# Machine-learning estimates for real and hypothetical materials

Task: estimate the ML-DFT (r2SCAN) result for GaAg$_{3}$S$_{3}$ (P2$_{1}$/c, No. 14).
Answer: α$_{V}$/3 at room temperature 16 ppm/°C

Q: What does ML-DFT-PBEsol give for Sn$_{5}$C$_{2}$N$_{4}$ (P6$_{3}$/mcm, No. 193)?
A: The E$_{f}$ is 0.2 eV atom⁻¹.

Task: estimate the ML-hybrid DFT (HSE06) result for TlCsO (C2/m, No. 12).
Answer: high-frequency dielectric constant 4.6

Task: estimate the ML-HSE06 with spin–orbit coupling result for ZnTe/Cd0.5Mg0.5Se on InP(001) (remark: this method failed a lab check).
Answer: VBM of ZnTe relative to Cd$_{0.5}$Mg$_{0.5}$Se 1.4 eV